Pt₂Se₂Te in P3̄ | ML-r²SCAN+rVV10 | F_vib(1000 K) -442 meV/atom